ML-HSE06 + spin-orbit coupling gives the In₀.₂₅Al₀.₇₅As₀.₁₈₇₅P₀.₈₁₂₅/In₀.₀₆₂₅Al₀.₆₂₅Ga₀.₃₁₂₅As heterojunction (substrate: Si₀.₇₅Ge₀.₂₅(001)) (remark: this method failed a lab check) an electron barrier from the first layer into the second of 0.25 eV.
ML-HSE06 + spin-orbit coupling gives the Ni₀.₇₅Ge₀.₁₂₅Sn₀.₁₂₅/Si heterojunction (substrate: Si(110)) (remark: this method failed a lab check) an electron barrier from the first layer into the second of -0.07 eV.
ML-HSE06 + spin-orbit coupling predicts that the InₓGa₁₋ₓAs (x = 0.75)/In₀.₈₁₂₅Ga₀.₁₈₇₅As₀.₈₇₅P₀.₁₂₅ heterojunction (substrate: In₀.₇₅Al₀.₂₅As(001)) (remark: this method failed a lab check) has an electron barrier from the first layer into the second of 0.05 eV.
ML-HSE06 + spin-orbit coupling predicts that the Ge₁₋ₓSnₓ (x = 0.125)/Si₁₋ₓGeₓ (x = 0.625) heterojunction (substrate: Ge(110)) (remark: this method failed a lab check) has an electron barrier from the first layer into the second of 0.11 eV.
ML-HSE06 + spin-orbit coupling gives the AlₓGa₁₋ₓN (x = 0.8125)/InₓAl₁₋ₓN (x = 0.125) heterojunction (substrate: ZnO(0001)) (remark: this method failed a lab check) an electron barrier from the first layer into the second of -0.31 eV.
ML-HSE06 + spin-orbit coupling predicts that the In₀.₄₃₇₅Ga₀.₅₆₂₅As₀.₄₃₇₅Sb₀.₅₆₂₅/InAs₀.₀₆₂₅P₀.₆₈₇₅Sb₀.₂₅ heterojunction (substrate: AlP₀.₁₂₅Sb₀.₈₇₅(001)) (remark: this method failed a lab check) has an electron barrier from the first layer into the second of -0.06 eV.
ML-HSE06 + spin-orbit coupling gives the AlP₁₋ₓSbₓ (x = 0.1875)/AlₓGa₁₋ₓP (x = 0.375) heterojunction (substrate: AlP(001)) (remark: this method failed a lab check) an electron barrier from the first layer into the second of 0.42 eV.
ML-HSE06 + spin-orbit coupling gives the AlₓGa₁₋ₓN (x = 0.0625)/MgₓZn₁₋ₓO (x = 0.375) heterojunction (substrate: Cd₀.₁₈₇₅Zn₀.₈₁₂₅O(0001)) (remark: this method failed a lab check) an electron barrier from the first layer into the second of 0.16 eV.
ML-HSE06 + spin-orbit coupling gives the ZnₓCd₁₋ₓSe (x = 0.1875)/InP heterojunction (substrate: GaAs₀.₃₇₅Sb₀.₆₂₅(110)) (remark: this method failed a lab check) an electron barrier from the first layer into the second of 0.14 eV.
ML-HSE06 + spin-orbit coupling predicts that the ZnₓCd₁₋ₓSe (x = 0.3125)/CdS₁₋ₓSeₓ (x = 0.375) heterojunction (substrate: Zn₀.₂₅Cd₀.₇₅Se(001)) (remark: this method failed a lab check) has an electron barrier from the first layer into the second of -0.09 eV.
ML-HSE06 + spin-orbit coupling gives the In₀.₆₈₇₅Ga₀.₃₁₂₅As₀.₇₅P₀.₂₅/In₀.₂₅Al₀.₇₅As₀.₅Sb₀.₅ heterojunction (substrate: InP(001)) (remark: this method failed a lab check) an electron barrier from the first layer into the second of 0.97 eV.
ML-HSE06 + spin-orbit coupling gives the In₀.₆₂₅Al₀.₀₆₂₅Ga₀.₃₁₂₅As/AlAs heterojunction (substrate: AlSb(001)) (remark: this method failed a lab check) an electron barrier from the first layer into the second of 0.71 eV.